According to ML-r2SCAN, the neutral oxygen vacancy in CaTiO3 (R-3) has a change of the net moment by a vacancy of 0.001 μB.
According to ML-r2SCAN, Sc6N (P-31m) has a Debye temperature of 431 K.